P and S on each other's sites in C8H8CdP6S2 (space group P21/c) (charge: 0) was studied in ML-r²SCAN+rVV10, where its formation energy of a pair of neighbouring anti-site defects equals 2.08 eV.
ordered Cs0.25Na0.75GaTeSe (space group Pbam, #55) was studied in ML-r²SCAN+rVV10, where its heat of formation equals -0.88 eV per atom.
Within ML-DFT (r2SCAN), the (010) surface of GeWSi (space group Cmcm) is found to have a surface energy σ of 1.66 J/m².
La2ScCrS6 (space group P2_1, #4) was studied in ML-r²SCAN, quasi-harmonic to first order, where its mean linear thermal expansion coefficient at room temperature from r2SCAN equals 10.4 10⁻⁶/K.
Within an ML model of a dielectric-dependent hybrid + SOC, the junction between β-Ga2O3 and β-AlGaO3 on β-AlIn0.5Ga0.5O3(001) (remark: this method failed a lab check) is found to have a conduction band discontinuity ΔE_c (positive if higher in β-AlGaO3) of 0.88 eV.
Within ML-r²SCAN with HSE06's shift, amorphous Si0.59Zr0.22Al0.11Na0.08O1.82 (remark: a learned potential made the glass; this method failed a lab check) is found to have a predicted Tauc gap of 5.90 eV.
Within ML-DFT (r2SCAN), Sr6BiAl(InO3)6 (space group R-3, #148) is found to have a m_h of 3.6 m₀.
Within ML-DFT (r2SCAN), amorphous silicon aluminum zirconium boron oxynitride (Al/(Si+Al+Zr+B) = 0.21, Zr/(Si+Al+Zr+B) = 0.16, B/(Si+Al+Zr+B) = 0.13, N/(N+O) = 0.23) (remark: a learned potential made the glass) is found to have a static dielectric constant of 7.6.